{"compound": "TiAl (110)/InAs (100) Schottky contact", "method": "ML-r²SCAN+rVV10 with HSE06 band edges", "remark": "this method failed a lab check", "electron barrier [eV]": -0.14}
{"compound": "hexagonal DyIr2Ga3", "space_group": "P6/mmm", "method": "ML-r2SCAN", "phonon-limited resistivity at 300 K [μΩ cm]": 32.9}
{"compound": "La3Y4Mg2Tl3", "space_group": "P4/mmm", "method": "ML-r2SCAN", "energy of formation [eV/atom]": -0.33}
{"compound": "Sc9Al2Ga2Cu5Rh12", "space_group": "Pmmm", "method": "ML-r2SCAN", "plasma frequency [eV]": 3.09}
{"compound": "tetragonal ordered ZnGe0.5Si0.5As2", "space_group": "I-4", "system": "magnesium on the germanium site (Mg_Ge), in the growth that favours it most", "method": "ML-r²SCAN+rVV10 with HSE06 band edges", "remark": "further charges may be stable", "formation energy with Fermi level in mid gap [eV]": 0.73}
{"compound": "trigonal RbInSnBr6", "space_group": "P312", "method": "ML-HSE06", "estimated band gap [eV]": 2.90}
{"compound": "IrO2 (110)/BiOCl monolayer contact", "method": "ML-r²SCAN+rVV10", "unrelaxed work of separation [J/m²]": 0.82}
{"compound": "orthorhombic Ru3Si", "space_group": "Cmcm", "system": "(010) surface plane", "method": "ML-r2SCAN", "work function [eV]": 4.82}
{"compound": "In (001)/ZrNCl monolayer contact", "method": "ML-r²SCAN+rVV10 with HSE06 band edges", "remark": "this method failed a lab check", "electron barrier [eV]": 0.18}
{"compound": "tetragonal Ir3Si4", "space_group": "I4122", "method": "ML-r2SCAN", "phonon-limited resistivity at 300 K [μΩ cm]": 67}
{"compound": "Pt (100)/SnS2 monolayer contact", "method": "ML-r²SCAN+rVV10 with HSE06 band edges", "remark": "this method failed a lab check", "electron barrier [eV]": 0.40}
{"compound": "cubic K6MgBr8", "space_group": "Fm-3m", "method": "ML-r²SCAN+rVV10", "shear modulus [GPa]": 8.7}
{"compound": "tetragonal Pt2CuH2", "space_group": "I4/mmm", "system": "(001) surface plane", "method": "ML-r2SCAN", "surface energy [J/m2]": 1.12}
{"compound": "monoclinic Ag5Cu3Ti4O12", "space_group": "C2/m", "method": "ML-r²SCAN+U", "energy of formation [eV/atom]": -1.89}
{"compound": "tetragonal CsTl(SH)2", "space_group": "I4/m", "method": "ML-r²SCAN+rVV10", "estimated band gap [eV]": 2.41}
{"compound": "orthorhombic BaCeO2", "space_group": "Fmmm", "method": "ML-r²SCAN+rVV10", "estimated band gap [eV]": 0.00}